Estimated by a model fitted to DFT

diamond-cubic elemental silicon, Mn hopping between interstitial positions, charge state +2 / ML-predicted HSE06 / migration barrier: 0.85 eV